These calculated values have been blurred a little, so none is exact

Crystal & Space group & System & Functional & Remark & Result \\
\hline
monoclinic HfO2 & - & Sr_Hf substitutional defect and Ba occupying one Hf site side by side & approximate HSE06 & the host may rearrange around Ba_Hf–Sr_Hf(0); the host may rearrange around Ba_Hf(0); the host may rearrange around Sr_Hf(0) & energy released by the reaction Ba_Hf(0) + Sr_Hf(0) → Ba_Hf–Sr_Hf(0) 1.66 eV \\
α-quartz SiO2 & - & C_Si-V_O complex & approximate HSE06 & C_Si–v_O(0) may not be converged; C_Si–v_O(0) has rearranged away from the named sites & binding energy of the 0 complex 0.58 eV \\
2H-WS2 & P63/mmc & first-neighbour pair formed by O at a site normally held by S and the Cl_S substitutional defect & approximate HSE06 & - & binding energy for all-neutral constituents 0.12 eV \\
wurtzite GaN & - & 1NN complex of the Fe-on-Ga substitution with C substituting for N & approximate HSE06 & - & binding energy (positive if they attract) (Fermi level at the conduction band's bottom) -0.07 eV \\
B4 ZnO & - & Cl_O-S_O pair & approximate HSE06 & the host may rearrange around S_O(+2) & binding energy evaluated at the valence band's top -0.19 eV \\
cubic Sc2O3 & - & N on O's site next to a vacancy of O & approximate HSE06 & - & complex binding energy for total charge +2 0.29 eV \\
4H-SiC & P63mc & N_C-V_C complex & approximate HSE06 & - & binding energy associated with N_C(+1) + v_C(+1) → N_C–v_C(+2) -0.73 eV \\
anatase TiO2 & I41/amd & F replacing an O atom paired with an Y atom occupying a Ti site & approximate HSE06 & - & binding energy for E_F pinned at the conduction band's bottom 0.41 eV \\
HfZrO4 & Pc & one La atom in place of a host Hf atom in the first coordination shell of C on the O sublattice, an ordered alloy & approximate HSE06 & - & charge-neutral pair binding energy 2.98 eV \\
alpha-quartz GeO2 & P3121 & Si replacing a Ge atom beside a Hf atom occupying a Ge site & approximate HSE06 & - & binding energy (attraction positive) for Hf_Ge(+1) + Si_Ge(0) → Hf_Ge–Si_Ge(+1) 0.45 eV \\
hafnon, HfSiO4 & - & complex of silicon at a hafnium site and titanium replacing a hafnium atom & approximate HSE06 & - & complex binding energy for total charge -1 0.64 eV \\
BN & F-43m & first-neighbour pair formed by Be substituting for B and the N monovacancy & approximate HSE06 & v_N can rearrange into a lower defect & binding energy (positive if they attract) (Be_B(-1) + v_N(0) → Be_B–v_N(-1)) 0.75 eV \\